Estimates, from a fitted model

For each compound: ML-estimated a lattice parameter [Å]; ML-estimated Young's modulus [gigapascals]
Cd0.6Sr0.4F2 (Fm-3m): 5.694, 77
Rb2MnH24W6Ag6O36 (R-3m): 7.50, 34
YAgO2 (P-42_1m): 3.572, 90
ErFe3Bi4O12 (R32): 7.07, 110
Mn5Si0.94N1.06 (P4_12_12): 6.162, 210
Ti3P (Pm-3m): 7.47, 200
K3Mo12PO40 (Pn-3m): 9.88, 78
NdAg6N9O27 (R-3c): 10.03, 20
Li6PdBr8 (Fm-3m): 9.31, 30
ScNi3 (Pm-3m): 3.760, 180
Zr2InSb3 (P-4m2): 4.001, 130
CdHfN2 (P3m1): 3.273, 200
Ba4CeSe3O12 (R-3m): 6.72, 75
InAsPO (P4/nmm): 5.309, 59
CsFeH6O2F6 (Pa-3): 8.32, 25
EuNi4P2 (P4_2/mnm): 7.77, 170
BaNi2Ge2 (I4/mmm): 4.315, 76
Cs2AgFeF6 (Fm-3m): 9.15, 47
Zr1.93Cr1.07 (Fd-3m): 8.39, 79
Pd13Sb9 (P-3m1): 6.60, 74
TaNbSW (Im-3m): 4.427, 250
Co4Au (Im-3m): 3.687, 190
HoYCuAs2 (P-3m1): 4.182, 120
Ba4Ag7Ge2 (R-3m): 6.243, 44